Surrogate-model predictions for materials that may not exist:

[ML-r2SCAN+rVV10 with HSE06 band edges] TiSi (001) contact on Pb2ZrTiO6 (110) [perovskite (100)] (remark: this method failed a lab check): n-type Schottky barrier height = 0.67 eV
[ML-r2SCAN+rVV10 with HSE06 band edges] C2/m NbSb2(001) on Fm-3m ScN(100) (remark: this method failed a lab check): n-type Schottky barrier height = -0.03 eV
[ML-r2SCAN+rVV10 with HSE06 band edges] CrB (010) contact on Ag2O3 (010), coincidence cell 2 (remark: this method failed a lab check): n-type Schottky barrier height = 0.27 eV
[ML-r2SCAN+rVV10 with HSE06 band edges] hexagonal La (0001) contact on Bi4Si3O12 (110) (remark: this method failed a lab check): n-type Schottky barrier height = 1.57 eV
[ML-r2SCAN+rVV10 with HSE06 band edges] Ti5Si4 (001) contact on Ga2AsP (100) [zincblende (110)] (remark: this method failed a lab check): n-type Schottky barrier height = 1.06 eV
[ML-r2SCAN+rVV10 with HSE06 band edges] Fm-3m Rh2P(110) on C2/c SrSiO3(10-1) (remark: this method failed a lab check): n-type Schottky barrier height = 2.40 eV
[ML-r2SCAN+rVV10 with HSE06 band edges] Pt (100) contact on InGaO3 (0001) (remark: this method failed a lab check): n-type Schottky barrier height = 0.62 eV
[ML-r2SCAN+rVV10 with HSE06 band edges] Cmcm CaAg(010) on F-43m BeS(110) (remark: this method failed a lab check): n-type Schottky barrier height = 0.87 eV
[ML-r2SCAN+rVV10 with HSE06 band edges] PrMg2 (100) contact on P (010) (remark: this method failed a lab check; 4f levels left out): n-type Schottky barrier height = 0.27 eV
[ML-r2SCAN+rVV10 with HSE06 band edges] Fm-3m HfN(100) on P-3m1 CaZn2P2(0001) (remark: this method failed a lab check): n-type Schottky barrier height = 0.45 eV
[ML-r2SCAN+rVV10 with HSE06 band edges] YSi (010) contact on AlGa3N4 (010) [wurtzite (11-20)] (remark: this method failed a lab check): n-type Schottky barrier height = 1.28 eV
[ML-r2SCAN+rVV10 with HSE06 band edges] Fe3Al (100) contact on cubic CuI (100), coincidence cell 2 (remark: this method failed a lab check): n-type Schottky barrier height = 1.78 eV
[ML-r2SCAN+rVV10 with HSE06 band edges] P63/mmc MnAs(10-10) on Pnma MoO3(100) (remark: this method failed a lab check): n-type Schottky barrier height = 0.27 eV
[ML-r2SCAN+rVV10 with HSE06 band edges] bcc W (110) contact on ScAl3C3 (0001) (remark: this method failed a lab check): n-type Schottky barrier height = 0.66 eV
[ML-r2SCAN+rVV10 with HSE06 band edges] Fm-3m Cu(111) on Pna21 MgSiN2(100) (remark: this method failed a lab check): n-type Schottky barrier height = 3.20 eV
[ML-r2SCAN+rVV10 with HSE06 band edges] Mo2N (001) contact on cubic C (100) (remark: this method failed a lab check): n-type Schottky barrier height = 4.34 eV
[ML-r2SCAN+rVV10 with HSE06 band edges] Pm-3m AuZn(111) on Cmm2 V2MoO8(010) (remark: this method failed a lab check): n-type Schottky barrier height = -0.09 eV
[ML-r2SCAN+rVV10 with HSE06 band edges] Sb2Te (0001) contact on Ba2BiSbO6 (0001), coincidence cell 3 (remark: this method failed a lab check): n-type Schottky barrier height = 2.17 eV
[ML-r2SCAN+rVV10 with HSE06 band edges] Ti2AlC (0001) contact on BaTe3 (101) (remark: this method failed a lab check): n-type Schottky barrier height = 0.76 eV
[ML-r2SCAN+rVV10 with HSE06 band edges] Nb2B3 (010) contact on ZrMo2O8 (001) (remark: this method failed a lab check): n-type Schottky barrier height = 0.51 eV
[ML-r2SCAN+rVV10 with HSE06 band edges] Ti (10-10) contact on GaGeTe (0001) (remark: this method failed a lab check): n-type Schottky barrier height = 0.74 eV
[ML-r2SCAN+rVV10 with HSE06 band edges] P63/mmc Nb2GaC(0001) on C2/m Y2Si2O7(110), fit 2 (remark: this method failed a lab check): n-type Schottky barrier height = 1.59 eV
[ML-r2SCAN+rVV10 with HSE06 band edges] HgIn (01-12) contact on Ta2O5 (110) (remark: this method failed a lab check): n-type Schottky barrier height = 1.24 eV
[ML-r2SCAN+rVV10 with HSE06 band edges] NbAu2 (10-10) contact on ZnSiO3 (100) (remark: this method failed a lab check): n-type Schottky barrier height = 0.98 eV
[ML-r2SCAN+rVV10 with HSE06 band edges] Pm-3m ScAl3(111) on I-42m Cu2ZnGeSe4(001) (remark: this method failed a lab check): n-type Schottky barrier height = 0.15 eV
[ML-r2SCAN+rVV10 with HSE06 band edges] Im-3m V(100) on C2/m Ga2O3(100) (remark: this method failed a lab check): n-type Schottky barrier height = 0.04 eV
[ML-r2SCAN+rVV10 with HSE06 band edges] Ac (111) contact on cubic LaAlO3 (110), coincidence cell 2 (remark: this method failed a lab check): n-type Schottky barrier height = 0.41 eV
[ML-r2SCAN+rVV10 with HSE06 band edges] NbB (010) contact on RbSmO2 (10-14) (remark: this method failed a lab check; 4f levels left out): n-type Schottky barrier height = 0.58 eV
[ML-r2SCAN+rVV10 with HSE06 band edges] MnBi (10-10) contact on Si (100) (remark: this method failed a lab check): n-type Schottky barrier height = 0.57 eV
[ML-r2SCAN+rVV10 with HSE06 band edges] Fm-3m Cu(111) on Fm-3m KF(100), fit 2 (remark: this method failed a lab check): n-type Schottky barrier height = 4.00 eV
[ML-r2SCAN+rVV10 with HSE06 band edges] LuS (100) contact on cubic HfO2 (111) (remark: this method failed a lab check): n-type Schottky barrier height = 0.55 eV
[ML-r2SCAN+rVV10 with HSE06 band edges] ThP (100) contact on BaSiO3 (001) (remark: this method failed a lab check): n-type Schottky barrier height = 0.98 eV